{"formula": "AlPdLa", "sg": "Pnma", "xc": "ML-DFT (r2SCAN)", "ρλ figure of merit along the worst transport axis [×10⁻¹⁶ Ω m²]": 43.1}
{"formula": "BiMg4GeN", "sg": "Cmcm", "xc": "ML-r2SCAN+rVV10", "ρλ figure of merit along the worst transport axis [×10⁻¹⁶ Ω m²]": 106}
{"formula": "Y5NbFe6", "sg": "Immm", "xc": "ML-DFT (r2SCAN)", "ρλ figure of merit along the worst transport axis [×10⁻¹⁶ Ω m²]": 25.5}
{"formula": "Sc8ZnRu6Rh", "sg": "P4/mmm", "xc": "ML-DFT (r2SCAN)", "ρλ figure of merit along the worst transport axis [×10⁻¹⁶ Ω m²]": 12.2}
{"formula": "Ba2Au4InGa3", "sg": "P-4m2", "xc": "ML-DFT (r2SCAN)", "ρλ figure of merit along the worst transport axis [×10⁻¹⁶ Ω m²]": 29.3}
{"formula": "PbZn5Nd2", "sg": "P2/c", "xc": "ML-DFT (r2SCAN)", "ρλ figure of merit along the worst transport axis [×10⁻¹⁶ Ω m²]": 44.6}
{"formula": "Sn2CrMg4Ge2", "sg": "Fddd", "xc": "ML-DFT (r2SCAN)", "ρλ figure of merit along the worst transport axis [×10⁻¹⁶ Ω m²]": 49.4}
{"formula": "NiTiAs2", "sg": "Pmc21", "xc": "ML-DFT (r2SCAN)", "ρλ figure of merit along the worst transport axis [×10⁻¹⁶ Ω m²]": 35.8}
{"formula": "Ga4ZnBi5", "sg": "P4222", "xc": "ML-DFT (r2SCAN)", "ρλ figure of merit along the worst transport axis [×10⁻¹⁶ Ω m²]": 54}
{"formula": "Nb2CSe2", "sg": "P-3m1", "xc": "ML-r2SCAN+rVV10", "ρλ figure of merit along the worst transport axis [×10⁻¹⁶ Ω m²]": 201}
{"formula": "RhHf2", "sg": "Pnma", "xc": "ML-DFT (r2SCAN)", "ρλ figure of merit along the worst transport axis [×10⁻¹⁶ Ω m²]": 24.2}
{"formula": "AlFe4Ir3", "sg": "Pmmm", "xc": "ML-DFT (r2SCAN)", "ρλ figure of merit along the worst transport axis [×10⁻¹⁶ Ω m²]": 21.3}
{"formula": "PdSc4Ge3", "sg": "Pmm2", "xc": "ML-DFT (r2SCAN)", "ρλ figure of merit along the worst transport axis [×10⁻¹⁶ Ω m²]": 44.0}
{"formula": "LaSmZn17", "sg": "C2/m", "xc": "ML-DFT (r2SCAN)", "ρλ figure of merit along the worst transport axis [×10⁻¹⁶ Ω m²]": 23.5}
{"formula": "Hf4Ta3InSi5Pt", "sg": "R3m", "xc": "ML-DFT (r2SCAN)", "ρλ figure of merit along the worst transport axis [×10⁻¹⁶ Ω m²]": 56}
{"formula": "Ag6MgY", "sg": "C2/m", "xc": "ML-DFT (r2SCAN)", "ρλ figure of merit along the worst transport axis [×10⁻¹⁶ Ω m²]": 16.7}
{"formula": "RuRh2Zn8", "sg": "P63/mcm", "xc": "ML-DFT (r2SCAN)", "ρλ figure of merit along the worst transport axis [×10⁻¹⁶ Ω m²]": 22.3}
{"formula": "W2Nb3Ta2La5N3", "sg": "P4/nmm", "xc": "ML-DFT (r2SCAN)", "ρλ figure of merit along the worst transport axis [×10⁻¹⁶ Ω m²]": 63}
{"formula": "IrCo2Zr5Hf", "sg": "Immm", "xc": "ML-DFT (r2SCAN)", "ρλ figure of merit along the worst transport axis [×10⁻¹⁶ Ω m²]": 26.2}
{"formula": "ZrAu3Sr4", "sg": "Pmm2", "xc": "ML-DFT (r2SCAN)", "ρλ figure of merit along the worst transport axis [×10⁻¹⁶ Ω m²]": 63}
{"formula": "Bi4Fe6Ca", "sg": "P-31m", "xc": "ML-DFT (r2SCAN)", "ρλ figure of merit along the worst transport axis [×10⁻¹⁶ Ω m²]": 43.9}
{"formula": "LaBi6Ga4", "sg": "P-6m2", "xc": "ML-DFT (r2SCAN)", "ρλ figure of merit along the worst transport axis [×10⁻¹⁶ Ω m²]": 35.4}
{"formula": "Co3Ga15La28CaAs5", "sg": "P-1", "xc": "ML-r2SCAN+rVV10", "ρλ figure of merit along the worst transport axis [×10⁻¹⁶ Ω m²]": 84}
{"formula": "Mn2W5V5", "sg": "C2/m", "xc": "ML-DFT (r2SCAN)", "ρλ figure of merit along the worst transport axis [×10⁻¹⁶ Ω m²]": 15.7}
{"formula": "La2Mg3Pu2", "sg": "C2/m", "xc": "ML-DFT (r2SCAN)", "ρλ figure of merit along the worst transport axis [×10⁻¹⁶ Ω m²]": 46.8}
{"formula": "MoNiCa2Ge2", "sg": "Ibam", "xc": "ML-DFT (r2SCAN)", "ρλ figure of merit along the worst transport axis [×10⁻¹⁶ Ω m²]": 94}
{"formula": "ZrRh3Zn2", "sg": "P63/mmc", "xc": "ML-DFT (r2SCAN)", "ρλ figure of merit along the worst transport axis [×10⁻¹⁶ Ω m²]": 16.5}
{"formula": "Bi6RhY2", "sg": "P-3m1", "xc": "ML-r2SCAN+rVV10", "ρλ figure of merit along the worst transport axis [×10⁻¹⁶ Ω m²]": 26.2}
{"formula": "GaPdCaGe2", "sg": "I4mm", "xc": "ML-DFT (r2SCAN)", "ρλ figure of merit along the worst transport axis [×10⁻¹⁶ Ω m²]": 19.0}
{"formula": "GeCo2Pd", "sg": "P42/mcm", "xc": "ML-DFT (r2SCAN)", "ρλ figure of merit along the worst transport axis [×10⁻¹⁶ Ω m²]": 14.7}
{"formula": "VCaB", "sg": "Cmcm", "xc": "ML-DFT (r2SCAN)", "ρλ figure of merit along the worst transport axis [×10⁻¹⁶ Ω m²]": 59}
{"formula": "Au2IrAg2", "sg": "I4/mmm", "xc": "ML-DFT (r2SCAN)", "ρλ figure of merit along the worst transport axis [×10⁻¹⁶ Ω m²]": 20.6}